# ML estimates (not simulated directly)

When the (301) surface of Sc12Ni6P in Im-3 is calculated with ML-r2SCAN, the work function φ is 3.4 eV.

When the Ta$_{2}$Nb$_{2}$Rh(101) surface in Immm is calculated with ML-r2SCAN, the work function φ is 3.9 eV.

When the TiIr$_{5}$Zn(001) surface in P4/mmm is calculated with ML-r2SCAN, the work function φ is 4.4 eV.

We ran ML-r2SCAN on the Ta$_{6}$VPt(210) surface in Pm$\bar{3}$ and found that its work function φ is 4.2 eV.

When the Hf$_{3}$Mn$_{9}$Nb$_{9}$V$_{3}$N$_{4}$(100) surface in Pm is calculated with ML-r2SCAN, the work function φ is 3.9 eV.

We ran ML-r2SCAN on the (310) surface of LaHg in Pm-3m and found that its work function φ is 3.0 eV.

When the cubic thulium dihydride(111) surface is calculated with ML-PBEsol, the work function φ is 2.9 eV.

We ran ML-r2SCAN+rVV10 on the (100) surface of Ca2IrSi2 in C2/m and found that its work function φ is 2.6 eV.

When the ordered BeSn$_{0.5}$Ge$_{0.5}$Sb$_{2}$(121) surface in I$\bar{4}$ is calculated with ML-r2SCAN, the work function φ is 4.7 eV.

When the (10-1) surface of Ca13Bi6MoO7 in Cm is calculated with ML-r2SCAN+rVV10, the work function φ is 3.2 eV.

We ran ML-r2SCAN on the Lu$_{3}$Al$_{2}$(001) surface in P4$_{2}$/mnm and found that its work function φ is 3.4 eV.

When the EuSn$_{3}$(100) surface in Pm$\bar{3}$m is calculated with ML-r2SCAN, the work function φ is 3.8 eV.